Surrogate-model predictions

surrogate HSE06 predicts that Nb replacing a Hf atom paired with an O_i interstitial in polar orthorhombic HfO2 has a binding energy of the pair in charge state -7 of -0.18 eV.